HfTaSi (Ima2) by ML-DFT-r2SCAN → bulk modulus K 185 GPa
Mg₄Be₂Sn₃Ge₃P₁₂ (102) surface (I4̄2m) by ML-DFT-r2SCAN → valence band maximum below the vacuum level 5.44 eV
CaYAs₂H₆ (Pc) by ML-r2SCAN+U → shear modulus of elasticity 21.8 GPa
AgPtAsS₂ (Cmc2₁), sulfur vacancy migration, ion charge: -2, path: the easiest by ML-HSE06 on a learned potential's paths → migration barrier Em 1.09 eV
Ta₂V₃Tc (101̄2) surface (P6₃/mmc) by ML-DFT-r2SCAN → workfunction 3.94 eV
K₀.₅Na₀.₅Nb₀.₇₅Sb₀.₂₅O₃/PbTiO₃ heterostructure, pseudomorphic on BaSnO₃(001) by an ML model of a dielectric-dependent hybrid+SOC (remark: this method failed a lab check) → valence band discontinuity ΔEv (positive if higher in the first layer) -0.93 eV
ZnGeWO₆ (P312) by ML-DFT-r2SCAN → total (electronic + ionic) dielectric constant 29.0
AlGaCuCl₈ (P2₁/c) by ML-r2SCAN+U+rVV10 → estimated band gap 1.63 eV
Sb₂Te₃(0001)/PtGe₂(110) stack by ML-r2SCAN+rVV10 (remark: this method failed a lab check) → ideal work of separation 0.59 J m-2
NaZn(CO₃)(OH) (Pmn2₁), F_{O} center, growth conditions giving the lowest defect formation energy by ML-r2SCAN with HSE06 band edges (remark: further charges may be stable) → E_form (EF at midgap) 1.61 eV
Fm-3m KBr(110) on I-42d CdGeAs2(110) by ML-r2SCAN+rVV10 (remark: this method failed a lab check) → ideal work of separation 0.34 J m-2
Ga₂₂Sb₁₅Te₆₃ glass by ML-r2SCAN+D3 (remark: a learned potential made the glass) → ΔE_form -0.15 eV/atom
Ba₃ScInSb₄ (310) surface (Cmc2₁) by ML-r2SCAN+rVV10 → surface energy per unit area 0.63 J m-2
LaNi4Bi7Rh4O32 (P2/m), (010) surface by ML-DFT-r2SCAN → surface energy per unit area 0.99 J m-2
GaZr₃N₅ (Cmcm), for T = 300 K by ML-DFT-r2SCAN → lattice thermal conductivity κ_pure of isotopically pure material 9.0 W/(m·K)
In0.5625Al0.4375As0.375P0.625/GaAs0.8125Sb0.1875 on In0.25Al0.75As(001) by ML-HSE06+SOC (remark: this method failed a lab check) → conduction band discontinuity ΔEc (positive if higher in the second layer) -0.39 eV